Source of all values: a machine-learned model estimating the named method's output, not calculations or measurements. Some random noise has been added.

If you need the relaxed work of separation for an interface holding a sheet density of 1.3e15 carbon atoms per cm² between Ga(010) and B-type pentoxide-type Nb2O5(111) (remark: this method failed a lab check: a work of adhesion's change between two substrates), surrogate r²SCAN+rVV10 gives 0.8 J m⁻².
Result for nitrogen at an interstitial site at the interface between Zr0.9Y0.1O1.95 and Si(001) (remark: an idealized interface; a learned potential made the glass), surrogate r²SCAN level, bulk-to-interface transfer energy (dopant energy at the best interface site minus that in the semiconductor): -1.3 eV.
The surrogate r²SCAN+rVV10 functional places the work of adhesion (energy per area to part the interface into relaxed surfaces, leaving the impurity where the energy is lower) for NiAl(110) in contact with N-terminated ε-Fe2N-type Ta2N(-12-11) across an interface containing an amount of magnesium equivalent to 0.19 ML (remark: this method has passed no lab check, and failed one on pairs that react) at 2.5 J m⁻².
We consider Bi on O's site next to N on O's site in InGaZnO4 (P2/m, an ordered alloy), for which the surrogate HSE06 binding energy (positive if they attract) (between neutral defects) is about 0.5 eV.
The surrogate r²SCAN data give the work of separation for the Ga(010)/rutile-type MgF2(100) interface after the addition of phosphorus at a dose of 9.8e14 cm^-2 (remark: not checked against measurements) as about 0.12 J m⁻².
Result for the complex formed when the Zn_i defect joins the B2V complex in diamond-cubic germanium (No. 227) (remark: all defects neutral), surrogate HSE06 level, stepwise interstitial binding energy: 4.22 eV.
With the surrogate r²SCAN functional, the interface segregation energy (lowest-energy interface site minus semiconductor bulk site) for an extra iron atom between lattice sites at the interface between In0.8Nb0.2O1.7 and Si(001) (remark: an idealized interface; a learned potential made the glass) works out to -0.9 eV.
Here the pairing energy (isolated defects minus complex) for neutral pair from neutral constituents for the complex formed by a calcium-for-indium substitution and a tungsten-for-indium substitution (CaIn–WIn) in bixbyite In$_2$O$_3$ is given by surrogate HSE06 as 2.0 eV.
Applied to the Al<sub>i</sub>–Cu<sub>i</sub> complex in diamond cubic Si (Fd-3m), surrogate HSE06 gives the binding energy (positive if they attract) (between neutral defects) as 0.4 eV.
Using surrogate HSE06, we find that the binding energy (positive if they attract) (between neutral defects) for La on B's site next to Si on N's site in BN (F-43m) is 1.6 eV.
Note on FeSi-type CoSi(110) covered first with magnesium at 0.80 monolayer coverage and then with Au(001) (remark: this method has passed no lab check, and failed one on pairs that react): relaxed work of separation with surrogate r²SCAN+rVV10 is 2.6 J m⁻².
Surrogate r²SCAN | one oxygen atom in an interstitial position at an interface site in the YSb/Ge(001) stack (remark: an idealized interface) | segregation energy (minimum dopant energy over interface sites minus its energy within the semiconductor) | -2.44 eV
Note on a complex of an added chlorine atom on top of the layer and a single Se vacancy at nearest-neighbour separation in monolayer WSe2: binding energy (separated minus paired, all defects neutral) with surrogate HSE06 is about 3.5 eV.
